All values below are estimates from a machine-learned model of what the named method would give, not calculations or measurements. Some random noise has been added.

Our estimated HSE06 estimate of the defect binding energy (pair and separate parts all uncharged, positive means bound) for the Zr_i defect and the Te_O substitutional defect in adjacent positions in the ZrO2 lattice is 0.5 eV.
Property: pair stabilization energy (energy saved by combining two neutral defects into a neutral complex); system: the Ru interstitial immediately neighbouring Si substituting for O in Sc2O3; estimated HSE06 value: about 4.03 eV.
The predicted defect-pair binding energy (all species neutral, positive for attraction) for an adsorbed Sc atom adjacent to the S adatom in monolayer WSe2, using estimated HSE06, is 3.6 eV.
Property: binding energy (energy released when two neutral defects form a neutral pair); system: Sb occupying one Te site paired with the Pt-on-Cd substitution at nearest-neighbour distance in CdTe; estimated HSE06 value: 1.6 eV.
The value we adopt for the estimated HSE06 pair stabilization energy (energy saved by combining two neutral defects into a neutral complex) of a pair of adjacent defects in CdTe comprising the Ti interstitial and the Au interstitial is 1.7 eV.
In estimated HSE06, the binding energy (energy released when two neutral defects form a neutral pair) associated with rutile GeO2 with the Li_i defect sitting right next to Sb at a site normally held by Ge is 0.10 eV.
The neutral complex binding energy obtained with estimated HSE06 for monolayer MoSe2 containing Ni on the Mo sublattice and a single Fe adatom as nearest neighbours is about 3.1 eV.
For one O atom in an interstitial position and C on the O sublattice in adjacent positions in the zircon, ZrSiO4 lattice, the binding energy (neutral pair relative to its separate neutral parts, positive if bound) expected from estimated HSE06 is 3.4 eV.
Estimated HSE06 | the Zr_i defect and substitutional Y on the Ti site on neighbouring sites in rutile TiO2 | binding energy (energy released when two neutral defects form a neutral pair) | about 3.3 eV
The entry for interstitial B next to S occupying one O site in monoclinic ZrO2 records the estimated HSE06 neutral binding energy (referenced to the two isolated neutral defects, positive if pairing is favoured) as 0.25 eV.
When the nearest-neighbour pair of an extra H atom between lattice sites and the Ca_Hf substitutional defect in HfO2 (P21/c) is treated with estimated HSE06, the pair binding energy (energy of the isolated neutral defects minus that of the neutral pair) is 4.99 eV.
The pair binding energy (energy of the isolated neutral defects minus that of the neutral pair) that estimated HSE06 assigns to the 1NN complex of a single Zn vacancy with the P_Zn substitutional defect in ZnTe (F-43m) is 2.63 eV.
The table lists the estimated HSE06 pair binding strength (energy by which the neutral pair lies below its separate neutral constituents) for the nearest-neighbour pair of Sb on the Ga sublattice and the S-on-As substitution in In0.5Ga0.5As, with In and Ga in alternate (001) planes (the real alloy is mostly random) as 0.7 eV.
